A fitted model's guesses for real and hypothetical materials (not first-principles results).

compound, space group, method, estimated energy gap [eV]
C4H16Ga2TiN4S4, C2/c, ML-HSE, 2.97
BaCa4Co2N4, P4/ncc, ML-HSE, 1.67